solid solution of chromium in titanium at a temperature of 500 K by ML-DFT-r2SCAN -> free energy of grain boundary segregation -0.18 eV